amorphous Si55Ca24B21 oxynitride with 42% N | ML-r2SCAN with HSE06's shift (remark: a learned potential made the glass; this method failed a lab check) | predicted Tauc gap 5.21 eV
LiPTe4·H2Te in C2/c, no. 15 | ML-r2SCAN+U | energy of formation -0.18 eV/atom